formula & symmetry & system & method & remark & result \\
\hline
amorphous Te$_{0.5}$Sb$_{0.39}$Lu$_{0.11}$ & - & - & ML-r2SCAN+rVV10 & a learned potential made the glass & Young's modulus 24 GPa \\
NbZrTe$_3$N & P2$_1$, #4 & - & ML-HSE06 & without LO-TO splitting & top optical phonon 653 cm⁻¹ \\
MgAu2Ag & P4/mmm & - & ML-r2SCAN & - & plasma frequency 8.3 eV \\
Ru$_2$Th$_4$N & Fd$\bar{3}$m, #227 & - & ML-r2SCAN & - & predicted band gap 0.0 eV \\
amorphous Si$_{0.65}$P$_{0.21}$B$_{0.14}$O$_{2.03}$ & - & - & ML-r2SCAN & a learned potential made the glass & static dielectric constant 4.0 \\
Pt$_3$Sn(111)–matlockite-type LaOBr(001) interface & - & - & ML-r2SCAN+rVV10 with HSE06 band edges & - & electron barrier 2.1 eV \\
Y4Lu4Te3O9 & C2/m & Te on Lu's site & ML-r2SCAN+rVV10 with HSE06 band edges & further charges may be stable & transition level above valence band (0/-1) 0.5 eV \\
tetragonal Zr$_3$GeO$_8$(001)/body-centered cubic W(100) interface & - & - & ML-r2SCAN+rVV10 & this method failed a lab check & work of separation 3.3 J/m² \\
Na$_3$Ge$_3$Bi$_6$MoP$_5$ & Amm2, #38 & - & ML-HSE06 & - & predicted band gap 0.0 eV \\
InSc$_4$Li$_5$Sb$_2$S$_{13}$ & Pmmn, #59 & - & ML-r2SCAN+rVV10 & - & hole mass 1.0 m_e \\
HfScP$_2$ & R$\bar{3}$m, #166 & Sc vacancy migration, path: the easiest & ML-r2SCAN on a learned potential's paths & - & migration barrier 2.8 eV \\
Ti$_{10}$B$_9$Pt$_3$C$_2$ & Cmm2, #35 & - & ML-r2SCAN & - & shear modulus 162 GPa \\
tetragonal Ba$_4$As$_2$O(101)/cubic BeS(110) interface & - & - & ML-r2SCAN+rVV10 & this method failed a lab check & work of separation 0.4 J/m² \\
MgY/SiGe(110) & - & - & ML-r2SCAN with HSE06 band edges & this method failed a lab check & electron barrier 0.6 eV \\
stack of two CdSeO$_3$(H$_2$O) monolayers & - & - & ML-r2SCAN+rVV10 & this method failed a lab check & work of separation 0.26 J/m² \\
ZrSm$_2$PbO$_7$ & Ama2, #40 & - & ML-r2SCAN, quasi-harmonic to first order & - & mean linear thermal expansion at 300 K by r2SCAN 8 10⁻⁶/K \\